Machine-learning estimates, not calculations

Calculations on the As_Si substitutional defect as a nearest neighbour of Be at a site normally held by Si in 3C-SiC with surrogate HSE06 yield a binding energy (positive if they attract) (As_Si(+1) + Be_Si(-1) → As_Si–Be_Si(0)) of 0.54 eV.

Calculations on Zr on Ga's site next to interstitial Cl in wurtzite GaN [P63mc] with ML-predicted HSE06 yield a fixed-charge binding energy (q = 0) of 1.03 eV.

Calculations on the nearest-neighbour pair of one F atom in an interstitial position and interstitial K in α-quartz SiO2 [P3221] with ML-HSE06 (remark: shallow levels aren't counted) yield a transition level above valence band (+1/0) of 0.93 eV.

Calculations on the +1 state of the Pt interstitial in Al2O3 (θ-phase) with surrogate HSE06 yield an energy barrier for diffusion (excluding formation) of 0.58 eV.

With ML-estimated HSE06, we obtain for a complex of an oxygen vacancy and an iron atom at an interstitial site in bixbyite Sc2O3 (remark: shallow levels aren't counted) a +4/+3 level relative to the VBM of 1.91 eV.

Calculations on the nearest-neighbour pair of a vacancy on the S sublattice and substitutional Ni on the Zn site in zinc-blende ZnS with estimated HSE06 yield an energy gain upon Ni_Zn(0) + v_S(+1) → Ni_Zn–v_S(+1) of 1.06 eV.

Calculations on the La_In-Zn_In pair in bixbyite In2O3 with surrogate HSE06 yield a binding energy of the complex formed via La_In(0) + Zn_In(-1) → La_In–Zn_In(-1) of 0.19 eV.

With ML-predicted HSE06, we obtain for the P_Ga-H_i pair in zinc-blende GaAs [F-43m] a binding energy evaluated at the conduction band's bottom of 0.96 eV.

Calculations on a complex of an interstitial F atom and the V_P defect at nearest-neighbour separation in zinc-blende GaP with estimated HSE06 yield a stabilization energy of the pair in v_P(+1) + F_i(-1) → v_P–F_i(0) of 1.81 eV.

Calculations on Si on the C site paired with a N atom at an interstitial site in cubic diamond (C) with ML-HSE06 (remark: shallow levels aren't counted) yield a transition level above valence band (0/-1) of 3.1 eV.

With surrogate HSE06, we obtain for a complex of Te replacing a F atom and Y in place of one Ca atom in CaF2 [Fm-3m] (remark: shallow levels aren't counted) a E(+4/+3) − E_VBM of 1.83 eV.

Calculations on a complex of O at a Ge site and interstitial Na in alpha-Ge with ML-predicted HSE06 yield a binding energy for E_F pinned at the valence band's top of 0.31 eV.

With estimated r2SCAN, we obtain for I(i), q = -1 in InP [F-43m] (zinc-blende) an energy barrier for diffusion (excluding formation) of 0.93 eV.

With ML-HSE06, we obtain for Ba on Ge's site next to Ga on Ge's site in hexagonal GeO2 (remark: shallow levels aren't counted) a transition level above valence band (-2/-3) of 3.97 eV.

Calculations on the first-neighbour pair formed by an empty Zr lattice site and a single Zn atom replacing Zr in monoclinic ZrO2 with ML-HSE06 (remark: shallow levels aren't counted) yield a transition level above valence band (0/-1) of 1.35 eV.

Calculations on a nearest-neighbor pair of a Sn atom occupying a Sr site and Nb replacing a Sr atom in tetragonal SrTiO3 [I4/mcm] with surrogate HSE06 yield an energy lowering upon pairing, Nb_Sr(+2) + Sn_Sr(0) → Nb_Sr–Sn_Sr(+2) of 0.17 eV.

Calculations on Lu replacing a Hf atom next to a Si atom occupying a Hf site in HfO2 [Pca21] with estimated HSE06 yield an energy lowering upon pairing, Lu_Hf(0) + Si_Hf(+1) → Lu_Hf–Si_Hf(+1) of 0.44 eV.

Calculations on a complex of an extra, interstitial Fe atom and interstitial Na in zinc-blende CdTe with ML-estimated HSE06 yield a binding energy when E_F lies at the valence band's top of -0.48 eV.

Calculations on Nb_Si–V_Si pair with charge +2 in Si [Fd-3m] (diamond-cubic) with ML-predicted r2SCAN yield a rate-limiting migration barrier of 2.17 eV.

Calculations on Y substituting for Si paired with the Zr-on-Si substitution at nearest-neighbour distance in hafnon, HfSiO4 with surrogate HSE06 (remark: shallow levels aren't counted) yield a depth of the 0/-1 level below the CBM of 6.02 eV.

Calculations on an interstitial Fe atom as a nearest neighbour of substitutional P on the Al site in zinc-blende AlAs [F-43m] with surrogate HSE06 yield a fixed-charge binding energy (q = +1) of 0.5 eV.

With ML-predicted HSE06, we obtain for Te on O's site next to interstitial O in fluorite CeO2 a binding energy (positive if they attract) (Te_O(+2) + O_i(+2) → Te_O–O_i(+4)) of 0.94 eV.

Calculations on Cd on Al's site next to a vacancy of Al in wurtzite AlN [P63mc] with estimated HSE06 yield a neutral-state association energy of 0.83 eV.

With estimated HSE06, we obtain for substitutional O on the N site as a nearest neighbour of one Be atom in an interstitial position in beta-Si3N4 a pair binding energy (O_N(-3) + Be_i(0) → O_N–Be_i(-3)) of 1.79 eV.

With ML-predicted r2SCAN, we obtain for migration of interstitial tantalum in InGaZnO4 [P2/m] (ordered crystalline, charge +3) an activation energy for migration of 1.13 eV.

Calculations on N on the S sublattice and Be at a site normally held by Mo on neighbouring sites in 2H-MoS2 [P63/mmc] with ML-HSE06 (remark: shallow levels aren't counted) yield a transition level above valence band (-2/-3) of 1.14 eV.

Calculations on Be in place of one Sn atom next to Ga replacing a Sn atom in litharge-type SnO with ML-estimated HSE06 yield a binding energy for E_F pinned at the valence band's top of 0.18 eV.

With ML-estimated HSE06, we obtain for the Co interstitial with Te substituting for O as its nearest neighbour in hexagonal La2O3 (remark: shallow levels aren't counted) a (+1/0) level measured from the valence band maximum of 4.07 eV.

With surrogate HSE, we obtain for interstitial H paired with interstitial vanadium in zincite (zinc monoxide) a pair binding energy (energy cost of separating the pair) for H_i^{•} + vanadium_i^{•} + 2 e⁻ -> (H_i-vanadium_i)^{×} of -0.07 eV.

Calculations on a nearest-neighbor pair of substitutional Re on the Zr sublattice and Ga replacing a Hf atom in HfZrO4 [Pc] (an ordered alloy) with ML-HSE06 yield a binding energy when E_F lies at mid-gap of 0.54 eV.

With ML-predicted HSE06, we obtain for substitutional Sr on the Ga site paired with the Sn-on-Ga substitution at nearest-neighbour distance in β-Ga2O3 [C2/m] a neutral binding energy of 3.67 eV.

With ML-estimated HSE06, we obtain for Cr at an interstitial site as a nearest neighbour of B on the N sublattice in h-BN [P63/mmc] a binding energy (positive if they attract) (B_N(-1) + Cr_i(+1) → B_N–Cr_i(0)) of 4.03 eV.